README: all listed values are machine-learned estimates of what the stated method would give and should not be cited as calculations or measurements. Some random noise has been added.

For the best-site segregation energy (interface minus semiconductor interior) of a substitutional Te atom located at the Si(001)/CuTe (relaxed from COD 1526237) boundary (remark: an idealized interface), estimated r2SCAN yields -0.9 eV.
Turning to the 1NN complex of F at a site normally held by O with interstitial Mo in SrTiO3, the estimated HSE06 binding energy (drop in energy from two distant neutral defects to one neutral pair) amounts to 0.4 eV.
Here the association energy (energy released on pairing, with all species neutral) for a complex of one As atom in place of a host Si atom and one B atom in place of a host Ge atom at nearest-neighbour separation in SiGe, ordered as zinc blende (the real alloy is random) is given by estimated HSE06 as 1.48 eV.
Q: What is the estimated r2SCAN+rVV10 relaxed separation work for Y2O3(110) (bixbyite structure) coated with V(110), with N at an areal density of 12.6 nm^-2 at the boundary (remark: this method failed a lab check: a work of adhesion's change between two substrates)? A: 1.5 J/m2.
With estimated r2SCAN, the relaxed interfacial work of separation for the TiN(001)/HfO2(101) (tetragonal zirconia structure) junction incorporating H at a coverage of 0.20 ML (remark: not checked against measurements) is 1.07 J/m².
Note on a defect pair in Al2O3 (R-3c) with Ti at an interstitial site next to one P atom in place of a host Al atom: binding energy (drop in energy from two distant neutral defects to one neutral pair) with estimated HSE06 is 3.69 eV.
The estimated r2SCAN+rVV10 number for the relaxed work of adhesion of the Al3Sc(111)/NbB(010) (CrB structure) boundary decorated with O at an areal density of 3.2 nm^-2 (remark: this method has passed no lab check, and failed one on pairs that react) is 3.3 J/m2.
Q: What is the estimated r2SCAN relaxed separation energy per unit area for the Ta(110)/TiAl-ended antiperovskite-type Ti3AlN(001) stack with O at a coverage of 2/3 ML between the layers (remark: not checked against measurements)? A: 1.9 J/m2.
As for substitutional Zn at the Nb2Se/Si(001) interface (remark: an idealized interface), the minimum segregation energy (interface minus semiconductor interior, at the most favourable site) with estimated r2SCAN comes out at -2.4 eV.
The estimated r2SCAN functional places the dopant segregation energy for an interface between Ta (bcc) and Ge(110) containing Te substituting for Ge (remark: an idealized interface) at about -2.8 eV.
The estimated r2SCAN relaxed separation work for Al(111) deposited over O impurities at 3.0e14 cm⁻² on N-ended antiperovskite-type Ti3AlN(001) (remark: not checked against measurements) is 1.20 J/m2.
The estimated r2SCAN result for the best-site segregation energy (interface minus semiconductor interior) of an interstitial C atom where amorphous AlO1.29N0.14 meets Si(001) (remark: an idealized interface; a learned potential made the glass) is about 0.0 eV.
For BN (F-43m) containing vanadium at a site normally held by B and the V_N defect as nearest neighbours, estimated HSE06 gives the neutral-pair binding energy (positive when the pair is more stable than its separate neutral parts) as about 3.90 eV.
Our estimated r2SCAN estimate of the dopant segregation energy for As on a host lattice site where amorphous Y2Zr2O7 meets Si3Ge(001) (remark: an idealized interface; a learned potential made the glass) is -0.71 eV.
The entry for Co(0001)/VB(111) (CrB structure) with 8.6 atoms/nm² of N between film and substrate (remark: this method has passed no lab check, and failed one on pairs that react) records the estimated r2SCAN+rVV10 work of separation (relaxed separated slabs minus the joined interface, per unit area, with the impurity on its preferred side) as 3.2 J/m².
The segregation energy per atom (most stable interface position minus a position inside the semiconductor) for the Ag_i defect sitting between the amorphous ScTaO4 film and the SiGe(001) surface (remark: an idealized interface; a learned potential made the glass), according to estimated r2SCAN, is -1.7 eV.
For Bi(0001) bonded to Sc-ended aluminium diboride-type ScB2(0001) with H at 1.57 monolayer coverage in between (remark: this method has passed no lab check, and failed one on pairs that react), the work of separation after relaxation at the estimated r2SCAN+rVV10 level of theory is 0.7 J/m2.
